Properties predicted by machine learning (not calculations).

1. Al29.4La7.3Ba4.1O59.2 glass: ML-r2SCAN+rVV10 (remark: a learned potential made the glass) energy of formation from the elements -3.35 eV/atom
2. barium-hafnium-selenium glass (41 at.% Ba, 20 at.% Hf and 39 at.% Se): ML-r2SCAN+rVV10 (remark: a learned potential made the glass) energy of formation from the elements -1.32 eV/atom
3. Ta23.3Bi4.8Ti2.1O69.7 glass: ML-r2SCAN+rVV10 (remark: a learned potential made the glass) energy of formation from the elements -2.86 eV/atom
4. amorphous Mo94Ge6 oxide: ML-r2SCAN+rVV10 (remark: a learned potential made the glass) energy of formation from the elements -2.21 eV/atom